amorphous As52Al32Mg16 oxide | ML-r2SCAN (remark: a learned potential made the glass) | formation energy E_f -2.46 eV per atom
amorphous As25Se75 | ML-r2SCAN+D3 (remark: a learned potential made the glass) | formation energy E_f 0.02 eV per atom
a-Ta0.52Sc0.48O1.872N0.099 | ML-r2SCAN (remark: a learned potential made the glass) | formation energy E_f -3.04 eV per atom
amorphous 47.1Sc2O3·52.9SiO2 | ML-r2SCAN (remark: a learned potential made the glass) | formation energy E_f -3.37 eV per atom
amorphous Al69La19Si12 oxide | ML-r2SCAN (remark: a learned potential made the glass) | formation energy E_f -3.24 eV per atom
a-Ga28Ge5As25Se42 | ML-r2SCAN+D3 (remark: a learned potential made the glass) | formation energy E_f -0.35 eV per atom
amorphous Ge70Cu30 oxynitride with 13% N | ML-r2SCAN (remark: a learned potential made the glass) | formation energy E_f -1.78 eV per atom
amorphous As75Mg25 oxynitride with 8% N | ML-r2SCAN (remark: a learned potential made the glass) | formation energy E_f -1.99 eV per atom
a-Ga7Ge11Te82 | ML-r2SCAN+D3 (remark: a learned potential made the glass) | formation energy E_f 0.03 eV per atom
a-Si0.68Al0.32O1.679N0.107 | ML-r2SCAN (remark: a learned potential made the glass) | formation energy E_f -2.82 eV per atom
amorphous Al40Si34La26 oxynitride with 15% N | ML-r2SCAN (remark: a learned potential made the glass) | formation energy E_f -2.92 eV per atom
amorphous Mg55S45 oxynitride with 26% N | ML-r2SCAN (remark: a learned potential made the glass) | formation energy E_f -2.14 eV per atom
amorphous Mg44Ta28Al28 oxide | ML-r2SCAN (remark: a learned potential made the glass) | formation energy E_f -2.98 eV per atom
amorphous 83.7SiO2·16.3Al2O3 | ML-r2SCAN (remark: a learned potential made the glass) | formation energy E_f -2.94 eV per atom
a-Ga17Sb9Te49Se25 | ML-r2SCAN+D3 (remark: a learned potential made the glass) | formation energy E_f -0.18 eV per atom
a-Ge27Sb23Te5Se45 | ML-r2SCAN+D3 (remark: a learned potential made the glass) | formation energy E_f -0.10 eV per atom
amorphous Al69Mg14Ti9Si8 oxide | ML-r2SCAN (remark: a learned potential made the glass) | formation energy E_f -3.08 eV per atom
amorphous Si61La21Al18 oxide | ML-r2SCAN (remark: a learned potential made the glass) | formation energy E_f -3.14 eV per atom
amorphous Al75Ta21As4 oxide | ML-r2SCAN (remark: a learned potential made the glass) | formation energy E_f -3.03 eV per atom
a-Ga14Ge12S74 | ML-r2SCAN+D3 (remark: a learned potential made the glass) | formation energy E_f -0.26 eV per atom
a-Ga14Ge8Te78 | ML-r2SCAN+D3 (remark: a learned potential made the glass) | formation energy E_f -0.04 eV per atom
amorphous 77.9SiO2·9.9La2O3·6.4Ta2O5·5.8TiO2 | ML-r2SCAN (remark: a learned potential made the glass) | formation energy E_f -3.07 eV per atom
a-Ga15As23Sb17S45 | ML-r2SCAN+D3 (remark: a learned potential made the glass) | formation energy E_f -0.27 eV per atom
amorphous Sc42Si21Ta19Y18 oxide | ML-r2SCAN (remark: a learned potential made the glass) | formation energy E_f -3.36 eV per atom